Surrogate-model predictions for real and hypothetical materials.

When Si on Mg's site in Mg2GeO4 in Imma (in the growth that favours it most) is calculated with ML-r2SCAN with HSE06 band edges (remark: further charges may be stable), the defect formation energy at the valence band maximum (q = +1) is -0.57 eV. We ran ML-r2SCAN with HSE06 band edges on Mg replacing Cu in monoclinic Cu3InAl2Te6 (copper indium aluminum telluride) in C2 (under the most favorable growth conditions for the defect) (remark: further charges may be stable) and found that its defect formation energy at the valence band maximum (q = +1) is -0.07 eV. When Al replacing Mg in rhombohedral La2MgS4 (lanthanum magnesium sulfide) in R-3m (under the most favorable growth conditions for the defect) is calculated with ML-r2SCAN+rVV10 with HSE06 band edges (remark: further charges may be stable), the defect formation energy at the valence band maximum (q = +1) is -1.72 eV. When Al replacing B in orthorhombic CaMgB14 (calcium magnesium boride) in Imma (under the most favorable growth conditions for the defect) is calculated with ML-r2SCAN with HSE06 band edges (remark: further charges may be stable), the defect formation energy at the valence band maximum (q = +1) is 3.59 eV. We ran ML-r2SCAN+rVV10 with HSE06 band edges on F replacing Se in orthorhombic Cd4SeS3 in Pmn21 (under the most favorable growth conditions for the defect) (remark: further charges may be stable) and found that its defect formation energy at the valence band maximum (q = +1) is -0.43 eV. We ran ML-r2SCAN+rVV10 with HSE06 band edges on Cl replacing Se in monoclinic Ba3P2Se8 in P21/c (under the most favorable growth conditions for the defect) (remark: further charges may be stable) and found that its defect formation energy at the valence band maximum (q = +1) is 0.38 eV. When W on Nb's site in Nb2O5 in C2/c (in the growth that favours it most) is calculated with ML-r2SCAN with HSE06 band edges (remark: further charges may be stable), the defect formation energy at the valence band maximum (q = +1) is -3.42 eV. We ran ML-r2SCAN with HSE06 band edges on Sm replacing Sr in double perovskite YSr2SbO6 (under the most favorable growth conditions for the defect) (remark: further charges may be stable) and found that its defect formation energy at the valence band maximum (q = +1) is -2.81 eV. We ran ML-r2SCAN with HSE06 band edges on Si on Ga's site in AgGaS2 in Pna21 (in the growth that favours it most) (remark: further charges may be stable) and found that its defect formation energy at the valence band maximum (q = +1) is -0.86 eV. When Hf replacing Y in tetragonal YOF in P4/nmm (under the most favorable growth conditions for the defect) is calculated with ML-r2SCAN with HSE06 band edges (remark: further charges may be stable), the defect formation energy at the valence band maximum (q = +1) is -3.87 eV. We ran ML-r2SCAN with HSE06 band edges on a Pt interstitial in monoclinic PdP2 (palladium phosphide) in C2/c (under the most favorable growth conditions for the defect) (remark: further charges may be stable) and found that its defect formation energy at the valence band maximum (q = +1) is 2.29 eV. When a H interstitial in hexagonal CuY3GeSe7 in P63 (under the most favorable growth conditions for the defect) is calculated with ML-r2SCAN with HSE06 band edges (remark: further charges may be stable), the defect formation energy at the valence band maximum (q = +1) is 0.90 eV. We ran ML-r2SCAN with HSE06 band edges on Sn replacing Ga in hexagonal GaN (gallium nitride) in P63mc (under the most favorable growth conditions for the defect) (remark: further charges may be stable) and found that its defect formation energy at the valence band maximum (q = +1) is -0.30 eV. When Sb replacing Sn in monoclinic In4SnS7 (indium tin sulfide) in Pc (under the most favorable growth conditions for the defect) is calculated with ML-r2SCAN with HSE06 band edges (remark: further charges may be stable), the defect formation energy at the valence band maximum (q = +1) is -1.19 eV. We ran ML-r2SCAN+rVV10 with HSE06 band edges on Si on Ga's site in Ga2AlSb3 in I-4m2 (in the growth that favours it most) (remark: further charges may be stable) and found that its defect formation energy at the valence band maximum (q = +1) is 0.25 eV. When Nb replacing W in monoclinic K2WO4 (potassium tungsten oxide) in C2/m (under the most favorable growth conditions for the defect) is calculated with ML-r2SCAN with HSE06 band edges (remark: further charges may be stable), the defect formation energy at the valence band maximum (q = +1) is 0.88 eV. When an O antisite on the S site in monoclinic Bi3ONS2 in C2/m (under the most favorable growth conditions for the defect) is calculated with ML-r2SCAN with HSE06 band edges (remark: further charges may be stable), the defect formation energy at the valence band maximum (q = +1) is 0.56 eV. We ran ML-r2SCAN+rVV10 with HSE06 band edges on a Sr-site vacancy in orthorhombic SrAl2Te4 (strontium aluminum telluride) in Fddd (under the most favorable growth conditions for the defect) (remark: further charges may be stable) and found that its defect formation energy at the valence band maximum (q = +1) is 2.05 eV. When Rb on S's site in Cu2ZnSiSe2S2 in C2 (in the growth that favours it most) is calculated with ML-r2SCAN with HSE06 band edges (remark: further charges may be stable), the defect formation energy at the valence band maximum (q = +1) is 2.46 eV. When In on Zn's site in Y4Zn2InAgTe8Se2 in I-42m (in the growth that favours it most) is calculated with ML-r2SCAN+rVV10 with HSE06 band edges (remark: further charges may be stable), the defect formation energy at the valence band maximum (q = +1) is -0.58 eV. When Co replacing Cd in trigonal Cd7Mn8YSrSe18 in P32 (under the most favorable growth conditions for the defect) is calculated with ML-r2SCAN with HSE06 band edges (remark: further charges may be stable), the defect formation energy at the valence band maximum (q = +1) is 0.08 eV. We ran ML-r2SCAN with HSE06 band edges on Fe replacing Ga in monoclinic GaAl3N4 (gallium aluminum nitride) in Pm (under the most favorable growth conditions for the defect) (remark: further charges may be stable) and found that its defect formation energy at the valence band maximum (q = +1) is 0.49 eV. We ran ML-r2SCAN+rVV10 with HSE06 band edges on Cl on O's site in Te2SO7 in Pmn21 (in the growth that favours it most) (remark: further charges may be stable) and found that its defect formation energy at the valence band maximum (q = +1) is -1.04 eV. When a H interstitial in monoclinic Sr2V2O7 (strontium vanadium oxide) in C2/m (under the most favorable growth conditions for the defect) is calculated with ML-r2SCAN with HSE06 band edges (remark: further charges may be stable), the defect formation energy at the valence band maximum (q = +1) is -2.14 eV.